Estimates, from a fitted model

Columns: ML-estimated Young's modulus [GPa]; ML-estimated highest optical mode frequency [cm⁻¹]; ML-estimated total thermal conductivity [W/mK]; ML-estimated rigidity [GPa]; ML-estimated average atomic volume [Å³]
CdCuGaTe3 is 53 207 1.86 19.9 29.0
N0.3Al0.7 is 190 637 27.3 77 12.79
In2LiNd2 is 66 233 8.0 25.6 26.6
CoFeMn is 200 292 38.9 77 11.97
Ta0.3201Al0.335Fe0.335Te0.0099 (space group P63/mmc) is 250 428 6.4 94 14.39
Mg2AlAgS4 is 56 440 1.39 20.5 21.8
CdLu2Nd is 65 132 12.8 24.9 27.8
Ni0.9Pd0.1 is 210 289 144 79 11.33
In3N2O3Zr2 is 160 649 4.37 64 14.51
Fe3.3Ge0.7N0.95 is 180 605 6.9 68 10.92
Mg0.95Zn0.05SiN2 is 280 974 16.6 110 10.64
ZrCoGe is 230 300 7.1 87 15.46
Ti0.85Nb0.15C is 470 692 37.0 198 10.55
AuCaF5 is 33 599 1.35 13.2 15.76
BSTi2 is 270 618 31.1 110 13.09
Nb0.98Sb0.02O (space group Fm-3m) is 330 530 26.4 128 12.25